Rough figures, taken from calculations and perturbed at random

- c-Si, Pt occupying one Si site adjacent to the F_i defect: approximate HSE06 energy of the +1/0 transition above the valence band top 0.13 eV
- bulk 2H-WS2, N in place of one S atom: approximate HSE06 E(0/-1) − E_VBM -0.47 eV
- zinc-blende GaAs, single O atom replacing As in the first coordination shell of the As monovacancy: approximate HSE06 (remark: the host may rearrange around O_As–v_As(+2); the host may rearrange around O_As–v_As(0); O_As–v_As can rearrange into a lower defect) ε(+2/0) referenced to the valence band edge 0.08 eV
- bixbyite Y2O3, Zr replacing an Y atom next to a H atom at an interstitial site: approximate HSE06 +2/0 level, VBM-referenced 3.07 eV
- SiGe, ordered as zinc blende (the real alloy is random), vacancy of Si next to interstitial F: approximate HSE06 (remark: v_Si–F_i(0) can rearrange into a lower defect; v_Si–F_i(-1) can rearrange into a lower defect) thermodynamic 0/-1 level above the valence band 0.65 eV
- sphalerite-type CdTe, vacant tellurium site: approximate HSE06 transition level above valence band (+2/0) 1.03 eV
- alpha-Al2O3 in R-3c, Cl on O's site next to Y on Al's site: approximate HSE06 transition level above valence band (+2/+1) 0.22 eV
- Hf0.5Zr0.5O2 in hafnia's polar orthorhombic form, with Hf and Zr in alternate (001) planes, single Ta atom replacing Hf and the H interstitial side by side: approximate HSE06 (remark: some electrons of Ta_Hf–H_i(-5) may be the host's own; Ta_Hf–H_i(-5) may not be converged; some electrons of Ta_Hf–H_i(-6) may be the host's own; Ta_Hf–H_i(-6) may not be converged; the host may rearrange around Ta_Hf–H_i(-6)) transition level above valence band (-5/-6) 5.75 eV
- tetragonal SrTiO3, H_i defect immediately neighbouring the Al_Ti substitutional defect: approximate HSE06 (remark: sensitive to the host's soft mode; the perfect host can distort, which the reference lacks) E(+1/0) − E_VBM 0.18 eV
- bulk 2H-WSe2, phosphorus substituting for selenium: approximate HSE06 0/-1 level relative to the VBM 0.6 eV
- zircon, ZrSiO4, P on Si's site next to interstitial H: approximate HSE06 E(0/-2) − E_VBM 5.83 eV
- β-Si3N4 in P63/m, Hf_Si-Si_N complex: approximate HSE06 (remark: Hf_Si–Si_N(+3) may not be converged) ε(+3/+1) − E_V 2.42 eV
- α-quartz SiO2, F on the O sublattice and As on the Si sublattice side by side: approximate HSE06 ε(+2/0) referenced to the valence band edge 1.43 eV
- hafnon, HfSiO4, complex of one P atom in place of a host Si atom and substitutional P on the Si site at nearest-neighbour separation: approximate HSE06 (remark: some electrons of P_Si–P_Si(-4) may be the host's own; P_Si–P_Si(-4) may not be converged) -2/-4 level, VBM-referenced 6.96 eV
- monoclinic ZrO2 in P21/c, barium atom occupying a zirconium site: approximate HSE06 (remark: the host may rearrange around Ba_Zr(+1); a lower state of Ba_Zr(+1) may be missing; the host may rearrange around Ba_Zr(0)) position of the +1/0 level above the VBM 0.6 eV
- bixbyite In2O3, F interstitial next to a single Si atom replacing In: approximate HSE06 (remark: the host may rearrange around Si_In–F_i(+1); Si_In–F_i(0) is lower with its parts further apart; Si_In–F_i can rearrange into a lower defect) transition level for +1/0 relative to the VBM 1.71 eV
- zinc-blende ZnSe, vacancy on the Zn sublattice immediately neighbouring substitutional Li on the Zn site: approximate HSE06 (remark: Li_Zn–v_Zn can rearrange into a lower defect) -2/-3 level relative to the VBM 1.17 eV
- h-BN, Mg at a site normally held by B adjacent to the Si_B substitutional defect: approximate HSE06 transition level above valence band (+2/+1) 0.22 eV
- wurtzite AlN in P63mc, B on Al's site next to Li on Al's site: approximate HSE06 0/-1 level relative to the VBM 1.09 eV
- monoclinic HfO2, substitutional N on the O site and N at a site normally held by O on neighbouring sites: approximate HSE06 +2/+1 level, VBM-referenced 2.01 eV
- beta-Ga2O3 in C2/m, Li on Ga's site next to N on O's site: approximate HSE06 (remark: Li_Ga–N_O(+5) has rearranged away from the named sites; the host may rearrange around Li_Ga–N_O(+5); Li_Ga–N_O(+5) may not be converged) ε(+5/+3) − E_V 1.07 eV
- 4H-SiC in P63mc, H interstitial: approximate HSE06 ε(+1/-1) above the valence band maximum 1.93 eV
- rhombohedral LaAlO3, Sr substituting for La directly beside a single Mg atom replacing Al: approximate HSE06 position of the 0/-2 level above the VBM 0.42 eV
- In0.5Ga0.5As, with In and Ga in alternate (001) planes (the real alloy is mostly random), vacancy on the arsenic site beside a zinc atom occupying a gallium site: approximate HSE06 transition level above valence band (+2/0) 0.02 eV